{"compound": "amorphous Zr60Te40 oxide", "method": "ML-r²SCAN+rVV10", "remark": "a learned potential made the glass", "formation energy per atom [eV/atom]": -2.62}
{"compound": "body-centered cubic La", "system": "manganese dissolved at low concentration", "method": "ML-r2SCAN", "dissolution energy from the elemental solute [eV]": 0.64}
{"compound": "AcTaO4", "space_group": "I222", "method": "ML-PBEsol", "estimated energy gap [eV]": 4.07}
{"compound": "Ba₉Pb₃Br₄Cl₈F₁₂", "space_group": "Pmm2", "method": "ML-r2SCAN", "low-frequency dielectric constant": 14.6}
{"compound": "MgRu2", "space_group": "P63/mmc", "method": "ML-r2SCAN", "plasma energy [eV]": 5.05}
{"compound": "Rb₄SiTe₄", "space_group": "P-43n", "method": "ML-r2SCAN", "bulk modulus K [GPa]": 13.1}
{"compound": "ZnSe/ZnTe₀.₅Se₀.₅ heterojunction grown on GaAs(001)", "method": "ML-HSE06 with spin–orbit coupling", "remark": "this method failed a lab check", "ΔEv (ZnSe relative to ZnSe₀.₅Te₀.₅) [eV]": -0.77}
{"compound": "Tl₂NiMo₂O₈", "space_group": "R-3m", "method": "ML-HSE06", "ε_inf": 3.98}
{"compound": "(110)-oriented H₃LaN₂ surface", "space_group": "Pmc2₁", "method": "ML-r2SCAN", "valence band maximum below the vacuum level [eV]": 4.21}
{"compound": "zinc-blende InN", "system": "C_N", "method": "an ML model of the study of a defect (r²SCAN+rVV10, against HSE06's band edges)", "remark": "further charges may be stable", "defect formation energy for a midgap Fermi level, minimized over the allowed atomic chemical potentials [eV]": 2.83}
{"compound": "Re(0001)/ML HfSe₂ junction", "method": "ML-r²SCAN+rVV10", "unrelaxed work of adhesion [J m⁻²]": 1.24}
{"compound": "CoGe₂(201) (Cmce)/CdS(10-10) (P6₃mc) interface", "method": "ML-r²SCAN+rVV10", "remark": "this method failed a lab check", "work of separation (WoS) [J m⁻²]": 0.94}
{"compound": "La₄Be₁₂NbZnAs", "space_group": "I-42m", "method": "ML-r2SCAN", "estimated energy gap [eV]": 0.00}
{"compound": "Ba3Zn2O5", "space_group": "P21/c", "method": "ML-r2SCAN", "estimated energy gap [eV]": 2.75}
{"compound": "SrLaRh", "space_group": "R-3m", "method": "ML-r2SCAN", "shear modulus of elasticity [GPa]": 9.7}
{"compound": "V₂B₃(111) (Cmcm) contact on Al₂O₃(0001) (R-3c)", "method": "ML-r²SCAN+rVV10 with HSE06 band edges", "remark": "this method failed a lab check", "n-type Schottky barrier [eV]": 4.69}
{"compound": "non-crystalline Ge₁₆Si₈Te₆₈S₈", "method": "ML-r²SCAN+D3", "remark": "a learned potential made the glass", "formation energy per atom [eV/atom]": 0.00}
{"compound": "GaN/In0.0625Ga0.9375N on In0.25Ga0.75N(0001)", "method": "ML-HSE06 with spin–orbit coupling", "remark": "this method failed a lab check", "ΔEv (GaN relative to In₀.₀₆₂₅Ga₀.₉₃₇₅N) [eV]": 0.02}
{"compound": "Sc8O5(BO4)(BO3)3", "space_group": "Cm", "method": "ML-r2SCAN", "effective mass of holes [mₑ]": 6.5}
{"compound": "MgGa₂GeN₄", "space_group": "Pnma", "method": "ML-r2SCAN", "effective mass of holes [mₑ]": 1.57}
{"compound": "KTl3O5", "space_group": "Pnma", "system": "(101) surface", "method": "ML-r2SCAN", "valence band maximum below the vacuum level [eV]": 5.09}
{"compound": "Bi₄GeSe₇", "space_group": "P-3m1", "method": "ML-r²SCAN+rVV10", "bulk modulus K [GPa]": 37.0}
{"compound": "(113)-oriented SrAsSe₂F surface", "space_group": "P4/nmm", "method": "ML-r²SCAN+rVV10", "vacuum work function [eV]": 4.49}
{"compound": "MgPtO₃", "space_group": "P6₃22", "method": "ML-r2SCAN", "estimated energy gap [eV]": 2.45}
{"compound": "YMg₂Ag₃", "space_group": "Cmcm", "method": "ML-r2SCAN", "ΔHf [eV/atom]": -0.21}
{"compound": "LaCuO₂(01-12) (R-3m) covered by CaAgAs(10-10) (P-62m)", "method": "ML-r²SCAN+rVV10 with HSE06 band edges", "ΔEv (CaAgAs relative to LaCuO₂) [eV]": 2.72}
{"compound": "CaCu₆Al₆", "space_group": "Immm", "method": "ML-r2SCAN", "plasma energy [eV]": 5.21}
{"compound": "RhTe₂/ML SnO junction", "method": "ML-r²SCAN+rVV10 with HSE06 band edges", "remark": "this method failed a lab check", "n-type Schottky barrier [eV]": 2.22}
{"compound": "CsPdPaSe₃", "space_group": "P2₁/m", "system": "Pa_Se–Se_Pa double antisite, charge: 0", "method": "ML-r2SCAN", "close anti-site pair energy [eV]": 5.32}
{"compound": "amorphous Si47Al37Y16 oxynitride with 31% N", "method": "ML-r2SCAN", "remark": "a learned potential made the glass", "estimated electronic gap counting tail states [eV]": 3.52}
{"compound": "non-crystalline Se₂₄S₇₆", "method": "ML-r2SCAN", "remark": "a learned potential made the glass", "dielectric constant κ (static)": 5.25}
{"compound": "(11-20)-oriented Ni₃Sn₂Bi surface", "space_group": "P-62m", "method": "ML-r2SCAN", "surface energy σ [J m⁻²]": 1.10}